Surrogate-model predictions

Crystal & Method & Remark & Ideal work of separation [J/m2] \\
\hline
K3P (10-10) (P6_3/mmc)/NaNO3 (10-11) (R-3c) & ML-estimated r²SCAN+rVV10 & - & 0.5 \\
TiGa3 (112) (I4/mmm)/MgSiN2 (010) (Pna2_1) & ML-estimated r²SCAN+rVV10 & this method failed a lab check: work of separation & 2.02 \\
Li (111) (Im-3m)/K2PtS2 (001) (Immm) & ML-estimated r²SCAN+rVV10 & this method failed a lab check: work of separation & 0.64 \\
YSi2 (101) (I4_1/amd)/Ag3Sn (001) (Pmmn) & ML-estimated r²SCAN+rVV10 & - & 1.68 \\
Be (10-10) (P6_3/mmc)/NaI (100) (Fm-3m) & ML-estimated r²SCAN+rVV10 & this method failed a lab check: work of separation & 0.37 \\
Mo3Si (110) (Pm-3n)/TaS3 (10-2) (P2_1/m) & ML-estimated r²SCAN+rVV10 & - & 2.68 \\
P-3m1 ZrTe2(0001) on Fd-3m LaMg2(111) & ML-estimated r²SCAN+rVV10 & - & 1.33 \\
Co (10-11) (P6_3/mmc)/MnIr (101) (P4/mmm) & ML-estimated r²SCAN+rVV10 & - & 4.67 \\
Sr (0001) (P6_3/mmc)/RbN3 (100) (I4/mcm) & ML-estimated r²SCAN+rVV10 & this method failed a lab check: work of separation & 0.61 \\
polar orthorhombic hafnia-structured ZrO2 (110) covered by Ba (110) & ML-estimated r²SCAN+rVV10 & this method failed a lab check: a work of adhesion's change between two substrates & 1.2 \\
SiTe2 (0001) (P-3m1)/Ag2MoO4 (111) (Fd-3m) & ML-estimated r²SCAN+rVV10 & this method failed a lab check: work of separation & 0.51 \\
Ba4Ta2O9 (0001) (P6_3/m)/AlN (0001)A (P6_3mc) & ML-estimated r²SCAN+rVV10 & - & 1.47 \\
LaCu2 (10-11) (P6/mmm)/SrZn2As2 (0001) (P-3m1) & ML-estimated r²SCAN+rVV10 & this method failed a lab check: work of separation & 1.72 \\
I4/mcm Fe2B(001) on Fm-3m Cu(111) & ML-estimated r²SCAN+rVV10 & - & 3.66 \\
Al3Sc(111) on MgF2(100) (rutile structure) & ML-estimated r²SCAN+rVV10 & this method failed a lab check: a work of adhesion's change between two substrates & 0.33 \\
TaS2 (0001) (P6_3/mmc)/NbTe2 (20-1) (C2/m) & ML-estimated r²SCAN+rVV10 & - & 0.35 \\
MgAu (110) (Pm-3m)/WB2 (0001) (P6_3/mmc) & ML-estimated r²SCAN+rVV10 & - & 3.39 \\
P63/mmc Mg(0001) on P-4m2 Ga2AsP(100) [zincblende (110)] & ML-estimated r²SCAN+rVV10 & this method failed a lab check: work of separation & 1.19 \\
I-42m Cu2ZnGeS4(001) on F-43m AlP(100) & ML-estimated r²SCAN+rVV10 & - & 2.04 \\
Ti2AlC (0001) (P6_3/mmc)/Pb (100) (Fm-3m) & ML-estimated r²SCAN+rVV10 & - & 2.61 \\
ScAl3 (111) (Pm-3m)/MoSe2 (0001) (P6_3/mmc) & ML-estimated r²SCAN+rVV10 & this method failed a lab check: work of separation & 0.61 \\
Bi2O2Te (101) (I4/mmm)/Pr2O3 (0001) (P-3m1) & ML-estimated r²SCAN+rVV10 & - & 0.65 \\
ZrRu (110) (Pm-3m)/Cu2CdSnTe4 (101) (I-42m) & ML-estimated r²SCAN+rVV10 & this method failed a lab check: work of separation & 2.42 \\
Cmcm Pd3Te2(010) on Fm-3m HoN(100) & ML-estimated r²SCAN+rVV10 & this method failed a lab check: work of separation & 1.7 \\